A fitted model's guesses

According to ML-HSE06 hybrid DFT, La₃ErTe₄H₄ [Imma] (remark: 4f levels left out) has an estimated band gap of 1.5 eV.
At the ML-HSEsol level, Fr$_{12}$Mg$_{11}$CdSb$_{12}$Se$_{36}$ [Cm] shows an estimated band gap of 2.1 eV.
At the ML-HSE06 hybrid DFT level, BaSr2Zr6Pb3O18 [Imm2] shows an estimated band gap of 4.4 eV.
According to ML-HSE06 hybrid DFT, MnZrO$_4$ [Pnma] has an estimated band gap of 3.0 eV.
According to ML-HSE06 hybrid DFT, Hg2(PO4)F [Pnnm] has an estimated band gap of 2.7 eV.
At the ML-HSE06 hybrid DFT level, SrFe$_2$Co$_5$O$_{12}$ [P$\bar{1}$] shows an estimated band gap of 2.4 eV.
According to ML-HSE06 hybrid DFT, RbCr$_3$Se$_5$ [C2/m] has an estimated band gap of 1.2 eV.
At the ML-HSE06 hybrid DFT level, Mo$_3$GaC$_2$ [R$\bar{3}$m] shows an estimated band gap of 0.0 eV.
At the ML-HSE06 hybrid DFT level, TlGdMo$_2$O$_8$ [I$\bar{4}$] shows an estimated band gap of 3.3 eV.
According to ML-HSE06 hybrid DFT, K$_4$TlBr$_5$ [I4/m] has an estimated band gap of 4.5 eV.
According to ML-HSE06 hybrid DFT, Hg$_2$MnO$_4$ [P1] has an estimated band gap of 2.2 eV.
At the ML-DD-r2SCANH with spin-orbit coupling level, Rb$_2$La$_3$BO$_4$N$_2$ [P6$_3$/mmc] shows an estimated band gap of 4.0 eV.
At the ML-HSE06 hybrid DFT level, Sn$_2$V$_3$O$_9$ [Cc] shows an estimated band gap of 1.8 eV.
According to ML-HSEsol, Y$_7$TaAs$_{12}$O$_{48}$ [P1] has an estimated band gap of 3.8 eV.
At the ML-HSE06 hybrid DFT level, Cs$_4$RhGa$_3$S$_8$ [P1] shows an estimated band gap of 2.6 eV.
According to ML-HSE06 hybrid DFT, Pd$_9$CuSb$_2$ [P4/mmm] has an estimated band gap of 0.0 eV.
At the ML-HSE06 hybrid DFT level, Hg$_5$In$_2$S$_8$ [P2$_1$/m] shows an estimated band gap of 1.4 eV.
At the ML-HSE06 hybrid DFT level, ordered BaTe$_{0.75}$Se$_{0.25}$ [R3m] shows an estimated band gap of 2.6 eV.
According to ML-HSE06 hybrid DFT, Ga$_6$O$_{11}$I [P1] has an estimated band gap of 1.4 eV.
According to ML-GW (G0W0 from r2SCAN), K$_3$TaS$_4$ [Cm] has an estimated band gap of 4.7 eV.
According to ML-HSE06 hybrid DFT, K$_2$Li$_4$Zn$_2$O$_5$ [P4$_2$/mnm] has an estimated band gap of 4.1 eV.
According to ML-HSE06 with spin-orbit coupling, CdAl2ZrAs4 [I-4] has an estimated band gap of 1.5 eV.
At the ML-HSE06 hybrid DFT level, Cs$_4$Mg$_3$Cl$_{10}$ [I4/mmm] shows an estimated band gap of 6.0 eV.
At the ML-HSE06 hybrid DFT level, LaAu$_3$Ga$_2$ [P$\bar{1}$] shows an estimated band gap of 0.0 eV.